Machine-learning estimates, not calculations

| compound | theory | remark | work of separation W_sep [J m-2] |
|---|---|---|---|
| monoclinic Ni3Sn4(001)/rock-salt NaI(100) stack | ML-r2SCAN+rVV10 | this method failed a lab check: work of separation | 0.3 |
| orthorhombic Pt3Ge2(100)/cubic TbHg(110) stack | ML-r2SCAN+rVV10 | - | 3.2 |
| cubic Fe(110)/cubic YbHg(111) stack | ML-r2SCAN+rVV10 | - | 2.4 |
| Fd-3m HfMo2(100) on Fm-3m CaO(100) | ML-r2SCAN+rVV10 | this method failed a lab check: work of separation | 1.5 |
| tetragonal ZrSiS(001)/tetragonal W2B(101) stack | ML-r2SCAN+rVV10 | - | 2.4 |
| Pm-3n Mo3Ga(100) on Im-3m Nb(100) | ML-r2SCAN+rVV10 | - | 4.7 |
| L12 Ni3Si(110)/fcc Al(100) stack | ML-r2SCAN+rVV10 | - | 4.5 |
| I4/mmm Y2BiO2(103) on I4/mmm TaNi2(001) | ML-r2SCAN+rVV10 | - | 2.4 |
| hcp Os(0001)/cubic ScPt3(111) stack | ML-r2SCAN+rVV10 | - | 5.2 |
| I4/mmm Rb2CaH4(001) on F-43m BP(110) | ML-r2SCAN+rVV10 | - | 0.4 |
| Sn(100)/Al2SiO5(001) | ML-r2SCAN+rVV10 | this method failed a lab check: a work of adhesion's change between two substrates | 0.5 |
| cubic AlAs(100)/rhombohedral SrCN2(01-12) stack | ML-r2SCAN+rVV10 | - | 1.1 |
| Fm-3m Fe3Al(111) on C2/m BaBiO3(111) | ML-r2SCAN+rVV10 | this method failed a lab check: work of separation | 3 |
| oP10-CrB4(100)/orthorhombic PtGe2(110) stack | ML-r2SCAN+rVV10 | - | 3.1 |
| Ce(001)/tetragonal zirconia-structured ZrO2(101) | ML-r2SCAN+rVV10 | this method failed a lab check: a work of adhesion's change between two substrates | 1.9 |
| wurtz-kesterite Ag2ZnSiS4(010)/emplectite BiCuS2(001) stack | ML-r2SCAN+rVV10 | - | 0.8 |